Compound, Symmetry, Method, Modulus of elasticity in shear [GPa]
tetragonal Cd8GaSn3N, P4/mmm, ML-r²SCAN, 14.1
monoclinic Zr3TiB48, C2, ML-r²SCAN, 210
Cu3MgPt4Te8, P1, ML-r²SCAN+rVV10, 23.1
orthorhombic SrHfSe3, Pnma, ML-r²SCAN+rVV10, 32.1
tetragonal LiMg12Al4MnO18, P4/nmm, ML-r²SCAN+U, 130
tetragonal Be3GeP2Te2, P-4m2, ML-r²SCAN+rVV10, 55
LiCaAlN2, P21/c, ML-r²SCAN, 96
Rb3NaS2, Ibam, ML-r²SCAN+rVV10, 9.0
tetragonal Mg2VNi9, P4/mmm, ML-r²SCAN, 89
orthorhombic Fe4Co4As7P, Ama2, ML-r²SCAN, 81
LaScNb2Cr2Ga4, Pmm2, ML-r²SCAN, 59
tetragonal NaGdSi(CN2)4, I-4, ML-r²SCAN+rVV10, 18.5